Formula  Space group  Case  Functional  Remark  Result
monoclinic ordered USe1.5S0.5  C2/m  -  ML-HSE06  -  estimated bandgap energy 1.46 eV
Zr in Pt at 400 K  -  -  ML-r²SCAN  -  segregation free energy at grain boundaries (ΔF_seg) -0.26 eV
cubic CsHf9Zr6Bi6N12  Fm-3  -  ML-r²SCAN  -  heat of formation -1.44 eV/atom
silver containing dissolved zirconium at 600 kelvin  -  -  ML-r²SCAN  -  segregation free energy at grain boundaries (ΔF_seg) -0.14 eV
LiBiCdGeSe4  I-4  Cd on Li's site  ML-r²SCAN+rVV10 with HSE06 band edges  further charges may be stable  (+1/0) level relative to the valence band maximum 1.14 eV
GeSbS3  R-3  -  ML-r²SCAN  -  estimated bandgap energy 0.94 eV
IrO2(100) (P4_2/mnm)/SrTiO3(100) (Pm-3m) stack  -  -  ML-r²SCAN+rVV10  this method failed a lab check  work of separation W_sep 1.97 J m⁻²
Ca5Sn4BiIr2Rh3  C2/m  -  ML-r²SCAN  -  shear modulus μ 35.2 GPa